Estimates, from a fitted model

For each compound: ML-estimated energy gap [electron volts]; ML-estimated θ_D [K]; ML-estimated formation energy [eV atom⁻¹]
Cs<sub>2</sub>ZnGe<sub>0.24</sub>Hf<sub>2.76</sub>Se<sub>8</sub>, 1.70 168 -1.4
Ca<sub>0.1</sub>Mg<sub>0.9</sub>GeO<sub>3</sub> (R-3c, #167), 5.59 731 -2.5
CuZr₂B₂S₂N₄, 2.28 429 -1.2
LaCaAl3O7 (Cmm2), 6.37 534 -3.6
Ca<sub>0.3</sub>Pb<sub>0.7</sub>S, 1.54 226 -1.1
Ba<sub>2</sub>MgW<sub>0.1</sub>Mo<sub>0.9</sub>O<sub>6</sub>, 2.73 462 -2.9
AlSb<sub>0.82</sub>As<sub>0.18</sub>, 1.59 306 -0.32
SnP<sub>2</sub>Se<sub>6</sub> (R3, #146), 1.64 168 -0.21
Fe2PS2, 0.35 489 -0.56
Co<sub>12</sub>Ge<sub>17</sub>B<sub>8</sub>O<sub>49.3</sub>S<sub>8.7</sub>, 3.21 417 -1.7
PrMgO<sub>3</sub>, 4.39 490 -3.3
LaMoN<sub>3</sub>, 1.08 432 -1.0
FeTeO4, 2.28 435 -1.4
Na<sub>2</sub>ZrF<sub>2</sub>Se<sub>1.46</sub>S<sub>0.54</sub>O<sub>6</sub>, 4.78 330 -2.3
Cd2GeSe4, 1.83 193 -0.56
Cs<sub>2</sub>SeBr<sub>6</sub>, 2.19 125 -1.1
As<sub>0.92</sub>Ba<sub>2</sub>Bi<sub>1.08</sub>Se<sub>5</sub>, 1.16 190 -1.2
K<sub>3</sub>Nb<sub>9</sub>(TeO<sub>8</sub>)<sub>4</sub>, 3.39 357 -2.4
Ca<sub>0.71</sub>Dy<sub>0.05</sub>Ti<sub>0.95</sub>Al<sub>0.29</sub>SiO<sub>5</sub>, 3.70 630 -3.3
Ce0.98Bi0.02O2 (Fm-3m), 3.17 449 -3.8
AgGa<sub>0.61</sub>In<sub>0.39</sub>Se<sub>2</sub>, 1.56 186 -0.49
GaBrO, 4.35 230 -1.7
Cd<sub>0.96</sub>Hg<sub>0.04</sub>S, 2.27 212 -0.75
Rb<sub>3</sub>K(MoO<sub>4</sub>)<sub>2</sub>, 4.76 226 -2.2